Surrogate-model predictions

With ML-r²SCAN+rVV10, we obtain for Al(100) (Fm3̄m) on top of Pb₂ZrTiO₆(110) (I4mm) [perovskite (100)] (remark: this method failed a lab check: work of separation) a work of separation of 1.47 J/m².